These calculated values have been blurred a little, so none is exact

* α-quartz SiO2 (P3221), Sn on Si's site next to interstitial Li: approximate HSE06 hybrid DFT (remark: the host may rearrange around Sn_Si–Li_i(-1)) trap level E<sub>t</sub> − E<sub>v</sub> (-/0) 5.07 eV
* gallium(III) nitride, aluminum-carbon pair (Al<sub>Ga</sub>–C<sub>N</sub>): approximate HSE06 hybrid DFT trap level E<sub>t</sub> − E<sub>v</sub> (0/3+) -0.1 eV
* zinc-blende InP (F-43m), O on P's site next to S on P's site: approximate HSE06 hybrid DFT (remark: the host may rearrange around O_P–S_P(0)) binding energy E<sub>b</sub> for O<sub>P</sub><sup>0</sup> + S<sub>P</sub><sup>+</sup> + e⁻ → (O<sub>P</sub>-S<sub>P</sub>)<sup>0</sup> (> 0 is attractive) 0.29 eV
* hafnium dioxide (Pca2<sub>1</sub>), strontium-yttrium pair (Sr<sub>Hf</sub>–Y<sub>Hf</sub>): approximate HSE06 hybrid DFT (remark: the host may rearrange around Sr_Hf–Y_Hf(+1)) trap depth E<sub>c</sub> − E<sub>t</sub> (0/+) 5.2 eV
* A-type lanthanum(III) oxide, aluminum-yttrium pair (Al<sub>La</sub>–Y<sub>La</sub>): approximate HSE06 hybrid DFT binding energy E<sub>b</sub> for neutral defects (> 0 is attractive) -0.11 eV
* HZO (Pc), hafnium–oxygen divacancy (V<sub>Hf</sub>–V<sub>O</sub>), an ordered alloy: approximate HSE06 hybrid DFT (remark: the host may rearrange around v_Hf–v_O(0)) trap level E<sub>t</sub> − E<sub>v</sub> (2-/0) 1.77 eV
* rhombohedral lanthanum aluminum oxide (R-3c), calcium-vacancy pair (Ca<sub>La</sub>–V<sub>O</sub>): approximate HSE06 hybrid DFT binding energy E<sub>b</sub> for Fermi energy at the valence band edge (> 0 is attractive) 0.08 eV
* alpha-aluminium oxide (R-3c), germanium-zirconium pair (Ge<sub>Al</sub>–Zr<sub>Al</sub>): approximate HSE06 hybrid DFT binding energy E<sub>b</sub> for Ge<sub>Al</sub><sup>-</sup> + Zr<sub>Al</sub><sup>0</sup> → (Ge<sub>Al</sub>-Zr<sub>Al</sub>)<sup>-</sup> (> 0 is attractive) 0.97 eV
* calcium fluoride (Fm-3m), lanthanum-lanthanum pair (La<sub>Ca</sub>–La<sub>Ca</sub>): approximate HSE06 hybrid DFT (remark: the host may rearrange around La_Ca–La_Ca(-1)) trap depth E<sub>c</sub> − E<sub>t</sub> (-/0) 1.37 eV
* cubic Y2O3 (Ia-3), Al on Y's site next to a vacancy of O: approximate HSE06 hybrid DFT trap level E<sub>t</sub> − E<sub>v</sub> (+/2+) 3.49 eV
* monoclinic ZrO2 (P21/c), Ca on Zr's site next to La on Zr's site: approximate HSE06 hybrid DFT (remark: the host may rearrange around Ca_Zr–La_Zr(-1)) trap level E<sub>t</sub> − E<sub>v</sub> (3-/-) 2.02 eV
* silicon, indium-vacancy complex (In<sub>Si</sub>–V<sub>Si</sub>): approximate HSE06 hybrid DFT trap depth E<sub>c</sub> − E<sub>t</sub> (-/0) 0.93 eV